# Predictions of a model fitted to DFT (not calculations)

Crystal & Space group & System & Method & Remark & Result \\
\hline
RbNaO(112) slab & I4/mmm, no. 139 & - & ML-r²SCAN & - & specific surface energy 0.35 J/m² \\
Ag2CdSnSe2S2 & C2 & - & ML-r²SCAN & - & isotopically pure average lattice thermal conductivity at 300 K (r2SCAN, BTE) 0.51 W/(m K) \\
VRu3Ge2(001) slab & P4/mmm, no. 123 & - & ML-RPBE & - & adsorption energy of CO calculated with the RPBE functional -0.84 eV \\
a-Ba0.74Al0.26O1.13 & - & - & ML-r2SCAN with HSE06's shift & a learned potential made the glass; this method failed a lab check & predicted Tauc gap 4.12 eV \\
AlSiO3 & P-31m, no. 162 & fluorine atom occupying an oxygen lattice site & ML-r2SCAN with HSE06 band edges & further charges may be stable & acceptor level (0/-) above E_v 4.88 eV \\
monolayer α-In2Se3 (octahedral In down) on a TiTe2 electrode & - & - & ML-r2SCAN+rVV10 & - & work of separation without relaxation 0.26 J/m² \\
NbAlZn2 & P2_1/c, no. 14 & - & ML-r2SCAN+rVV10 & - & formation enthalpy -0.24 eV per atom \\
Co12Ni4Pt8Rh3 & P-1, no. 2 & - & ML-r²SCAN & - & incompressibility 223 GPa \\
SbTlS2 & P-4m2, no. 115 & - & ML-r²SCAN & - & high-frequency dielectric constant 10.9 \\
BaF2(111) [Fm-3m] deposited on Rb2Te(110) [Fm-3m] & - & - & ML-r2SCAN+rVV10 with HSE06 band edges & - & valence band discontinuity ΔE_v (positive if higher in BaF2) -4.80 eV \\
Hf4Nb3Zn4C20 & Immm, no. 71 & - & ML-GGA-PBEsol & - & room-temperature resistivity 28.6 uOhm cm \\
ordered La3AsSe0.5S1.5 & C2/m, no. 12 & - & ML-r²SCAN & - & shear elastic modulus 42.7 GPa \\
Rb4Ti2Cu5Au9 & Im-3m, no. 229 & - & ML-r²SCAN & - & predicted E_g 0.00 eV \\
La2Si2O7(011) [P2_1/c] deposited on MgPdF6(01-12) [R-3] & - & - & ML-r2SCAN+rVV10 with HSE06 band edges & - & valence band discontinuity ΔE_v (positive if higher in La2Si2O7) 2.74 eV \\
ZnNiO2 & P4/mmm & (110) surface & ML-r²SCAN & - & IP 4.67 eV \\
Ho3O4I & Cmcm & (001) surface & ML-r²SCAN & - & specific surface energy 0.67 J/m² \\